According to ML-RPBE, a (310) slab of Ca-Ni-Ga compound CaNi4Ga2 [P4_2/mnm] has an adsorption energy of NH2 by RPBE of -0.52 eV.

At the ML-RPBE level, the (111) surface of In4Mo9N15O3F2 [P4/mmm] shows an adsorption energy of H by RPBE of -0.87 eV.